Machine-learning estimates, not calculations

| formula | symmetry | system | theory | remark | result |
|---|---|---|---|---|---|
| 4H-SiC | P63mc | Sc on Si's site next to interstitial Be | surrogate HSE06 hybrid DFT | shallow levels aren't counted | charge-state transition level (+1/-1) under the CBM 0.44 eV |
| zirconium orthosilicate | I4_1/amd | complex of substitutional Al on the Si site and an interstitial Cl atom (Al_Si–Cl_i) | ML-predicted HSE06 hybrid DFT | - | Eb (neutral pair from neutral constituents, isolated defects minus complex) 3.61 eV |
| hafnium dioxide | Pca2_1 | complex of substitutional Se on the O site and substitutional Si on the O site (SeO–SiO) | ML-estimated HSE06 hybrid DFT | - | Eb (Se_O (q = 0) + Si_O (q = -2) -> (Se_O-Si_O) (q = -2), isolated defects minus complex) 0.67 eV |
| silicon | - | complex of substitutional In and substitutional Pd (InSi–PdSi) | ML-HSE06 hybrid DFT | shallow levels aren't counted | charge-state transition level (+1/0) referenced to the VBM 0.45 eV |
| disilicon dinitride oxide | Cmc2_1 | complex of substitutional Na on the Si site and a vacant Si site (NaSi–VSi) | surrogate HSE06 hybrid DFT | - | Eb (Fermi energy at mid-gap, isolated defects minus complex) 1.08 eV |
| gallium(III) nitride | - | complex of substitutional Mg on the Ga site and substitutional Sr on the Ga site (MgGa–SrGa) | surrogate HSE06 hybrid DFT | - | Eb (Mg_Ga (q = 0) + Sr_Ga (q = +1) -> (Mg_Ga-Sr_Ga) (q = +1), isolated defects minus complex) 0.71 eV |
| sapphire (aluminium oxide) | - | complex of substitutional Li on the Al site and substitutional Zr on the Al site (LiAl–ZrAl) | surrogate HSE06 hybrid DFT | shallow levels aren't counted | charge-state transition level (-1/-2) referenced to the VBM 7.14 eV |
| gallium(III) phosphide | - | complex of substitutional Cl on the P site and substitutional Sb on the Ga site (ClP–SbGa) | ML-estimated HSE06 hybrid DFT | shallow levels aren't counted | charge-state transition level (+1/0) referenced to the VBM 1.49 eV |
| 2H-molybdenum(IV) sulfide | P6_3/mmc | complex of substitutional As on the Mo site and substitutional Ta on the Mo site (AsMo–TaMo) | ML-estimated HSE06 hybrid DFT | - | Eb (Fermi energy at mid-gap, isolated defects minus complex) -0.39 eV |
| rutile titania | - | complex of substitutional Ga on the Ti site and an interstitial Mn atom (Ga_Ti–Mn_i) | surrogate HSE06 hybrid DFT | - | Eb (Fermi energy at mid-gap, isolated defects minus complex) 0.41 eV |
| β-gallia | - | complex of a vacant O site and an interstitial K atom (Vac_O–K_i) | estimated HSE06 hybrid DFT | - | Eb (Vac_O (q = +2) + K_i (q = +1) -> (Vac_O-K_i) (q = +3), isolated defects minus complex) -0.49 eV |
| β-silicon nitride | P6_3/m | complex of substitutional Sc on the Si site and antisite Si on the N sublattice (ScSi–SiN) | ML-HSE06 hybrid DFT | - | Eb (Sc_Si (q = +1) + Si_N (q = +2) -> (Sc_Si-Si_N) (q = +3), isolated defects minus complex) 4.97 eV |
| rutile germanium oxide | P4_2/mnm | Sb_i migration, 3+ charge state | surrogate r2SCAN meta-GGA | - | migration barrier 1.82 eV |
| IGZO | P2/m | complex of substitutional Hf on the Zn site and a vacant In site (HfZn–VIn), an ordered alloy | ML-predicted HSE06 hybrid DFT | - | Eb (Hf_Zn (q = +2) + Vac_In (q = 0) -> (Hf_Zn-Vac_In) (q = +2), isolated defects minus complex) 0.24 eV |
| aluminum arsenide | - | vacancy-assisted diffusion of substitutional N on As sites, 3- charge state | ML-estimated r2SCAN meta-GGA | - | migration barrier 2.73 eV |
| garnet Y3Al5O12 | Ia-3d | W_i migration, 6+ charge state | surrogate HSE06 hybrid DFT | - | migration barrier 1.94 eV |
| zinc telluride | - | W_i migration, neutral charge state | ML-predicted r2SCAN meta-GGA | - | migration barrier 0.83 eV |
| germanium | - | complex of substitutional Si and an interstitial C atom (Si_Ge–C_i) | ML-predicted HSE06 hybrid DFT | - | Eb (neutral pair from neutral constituents, isolated defects minus complex) 0.52 eV |
| HZO | Pc | complex of substitutional Fe on the Hf site and substitutional W on the Zr site (FeHf–WZr), an ordered alloy | ML-estimated HSE06 hybrid DFT | - | Eb (Fe_Hf (q = -1) + W_Zr (q = +2) -> (Fe_Hf-W_Zr) (q = +1), isolated defects minus complex) 0.47 eV |
| fluorite-type calcium fluoride | Fm-3m | Al_i migration, 1- charge state | ML-predicted HSE06 hybrid DFT | - | migration barrier 0.84 eV |
| alpha-quartz silicon dioxide | - | complex of substitutional As on the Si site and substitutional Cu on the Si site (AsSi–CuSi) | ML-predicted HSE06 hybrid DFT | shallow levels aren't counted | charge-state transition level (+1/0) referenced to the VBM 0.79 eV |
| 2H-WSe2 | P63/mmc | Se on W's site next to Ti on W's site | ML-predicted HSE06 hybrid DFT | shallow levels aren't counted | charge-state transition level (0/-1) referenced to the VBM 0.18 eV |
| zinc-blende boron arsenide | - | complex of substitutional P on the As site and an interstitial Mn atom (P_As–Mn_i) | ML-predicted HSE06 hybrid DFT | - | Eb (Fermi energy at the valence band edge, isolated defects minus complex) 0.25 eV |
| aluminum nitride | - | complex of an interstitial Co atom and a native N interstitial (Co_i–N_i) | surrogate HSE06 hybrid DFT | - | Eb (Co_i (q = +2) + N_i (q = +1) -> (Co_i-N_i) (q = +3), isolated defects minus complex) -0.55 eV |